amorphous germanium-arsenic-tellurium (11 at.% Ge, 55 at.% As and 34 at.% Te); ML-r²SCAN with HSE06's shift (remark: a learned potential made the glass; this method failed a lab check); estimated E_Tauc 0.70 eV
amorphous germanium-arsenic-tellurium-sulfur (30 at.% Ge, 22 at.% As, 12 at.% Te and 36 at.% S); ML-r²SCAN with HSE06's shift (remark: a learned potential made the glass; this method failed a lab check); estimated E_Tauc 1.07 eV
a-Si22.2B8.3Zr4.2O65.3; ML-r²SCAN with HSE06's shift (remark: a learned potential made the glass; this method failed a lab check); estimated E_Tauc 6.21 eV
a-Al24B10.4Sr7O58.6; ML-r²SCAN with HSE06's shift (remark: a learned potential made the glass; this method failed a lab check); estimated E_Tauc 5.96 eV
amorphous Zr53Ni34La13 oxide; ML-r²SCAN with HSE06's shift (remark: a learned potential made the glass; this method failed a lab check); estimated E_Tauc 4.71 eV
amorphous Zr62Hf31Si7 oxynitride with 50% N; ML-r²SCAN with HSE06's shift (remark: a learned potential made the glass; this method failed a lab check); estimated E_Tauc 3.11 eV
amorphous La73Ce14Al13 oxynitride with 43% N; ML-r²SCAN with HSE06's shift (remark: a learned potential made the glass; this method failed a lab check); estimated E_Tauc 2.85 eV
a-B21.1Al19.3La4.5O30.3N24.8; ML-r²SCAN with HSE06's shift (remark: a learned potential made the glass; this method failed a lab check); estimated E_Tauc 4.78 eV
amorphous Ge48Zr42Ba10 oxide; ML-r²SCAN with HSE06's shift (remark: a learned potential made the glass; this method failed a lab check); estimated E_Tauc 5.21 eV
a-Ge30.5Al3.4O66.1; ML-r²SCAN with HSE06's shift (remark: a learned potential made the glass; this method failed a lab check); estimated E_Tauc 4.79 eV
a-Y25.8Hf4.9Ta4.1Al2.6O62.6; ML-r²SCAN with HSE06's shift (remark: a learned potential made the glass; this method failed a lab check); estimated E_Tauc 5.21 eV
amorphous niobium-germanium-tellurium-sulfur (3 at.% Nb, 11 at.% Ge, 4 at.% Te and 82 at.% S); ML-r²SCAN with HSE06's shift (remark: a learned potential made the glass; this method failed a lab check); estimated E_Tauc 1.92 eV
a-Si18.5Al10.9B6.9O63.7; ML-r²SCAN with HSE06's shift (remark: a learned potential made the glass; this method failed a lab check); estimated E_Tauc 6.88 eV
a-Si22.3Hf6.7Ti4.3O66.7; ML-r²SCAN with HSE06's shift (remark: a learned potential made the glass; this method failed a lab check); estimated E_Tauc 4.71 eV
a-Si27.8Y7.2Zr3.1O40.2N21.6; ML-r²SCAN with HSE06's shift (remark: a learned potential made the glass; this method failed a lab check); estimated E_Tauc 4.23 eV
a-Ti19.3Zr14O66.7; ML-r²SCAN with HSE06's shift (remark: a learned potential made the glass; this method failed a lab check); estimated E_Tauc 4.17 eV
amorphous Al57Si28B15 oxide; ML-r²SCAN with HSE06's shift (remark: a learned potential made the glass; this method failed a lab check); estimated E_Tauc 6.29 eV
a-Al24.6Nb11O64.4; ML-r²SCAN with HSE06's shift (remark: a learned potential made the glass; this method failed a lab check); estimated E_Tauc 4.41 eV
amorphous indium-germanium-selenium (15 at.% In, 25 at.% Ge and 60 at.% Se); ML-r²SCAN with HSE06's shift (remark: a learned potential made the glass; this method failed a lab check); estimated E_Tauc 1.31 eV
a-Si26.3Al12.1Y2O31N28.6; ML-r²SCAN with HSE06's shift (remark: a learned potential made the glass; this method failed a lab check); estimated E_Tauc 4.99 eV
a-Hf19.5Zr6.8Ta4.9Ti1.3O67.5; ML-r²SCAN with HSE06's shift (remark: a learned potential made the glass; this method failed a lab check); estimated E_Tauc 4.73 eV
a-Si31.2Ba4.3Mg4O39.9N20.6; ML-r²SCAN with HSE06's shift (remark: a learned potential made the glass; this method failed a lab check); estimated E_Tauc 5.25 eV
indium-germanium amorphous alloy (66 at.% In and 34 at.% Ge); ML-r²SCAN with HSE06's shift (remark: a learned potential made the glass; this method failed a lab check); estimated E_Tauc 0.42 eV
a-Hf33Al4.9O39.8N22.4; ML-r²SCAN with HSE06's shift (remark: a learned potential made the glass; this method failed a lab check); estimated E_Tauc 3.59 eV
a-Si24.3W6Zr3O54.7N12; ML-r²SCAN with HSE06's shift (remark: a learned potential made the glass; this method failed a lab check); estimated E_Tauc 4.01 eV
amorphous As32Sb40S28; ML-r²SCAN with HSE06's shift (remark: a learned potential made the glass; this method failed a lab check); estimated E_Tauc 0.62 eV
a-La15Ta10.6Ti8.5O65.9; ML-r²SCAN with HSE06's shift (remark: a learned potential made the glass; this method failed a lab check); estimated E_Tauc 4.64 eV
amorphous Zn44Se36W15B5 oxide; ML-r²SCAN with HSE06's shift (remark: a learned potential made the glass; this method failed a lab check); estimated E_Tauc 4.32 eV
a-B23Si9.5P4O63.5; ML-r²SCAN with HSE06's shift (remark: a learned potential made the glass; this method failed a lab check); estimated E_Tauc 7.91 eV
amorphous Zn20Sb12Ta56S12; ML-r²SCAN with HSE06's shift (remark: a learned potential made the glass; this method failed a lab check); estimated E_Tauc 2.50 eV
amorphous indium-tin-arsenic-antimony (46 at.% In, 11 at.% Sn, 33 at.% As and 10 at.% Sb); ML-r²SCAN with HSE06's shift (remark: a learned potential made the glass; this method failed a lab check); estimated E_Tauc 0.38 eV
amorphous Si62Ba26Al12 oxide; ML-r²SCAN with HSE06's shift (remark: a learned potential made the glass; this method failed a lab check); estimated E_Tauc 6.30 eV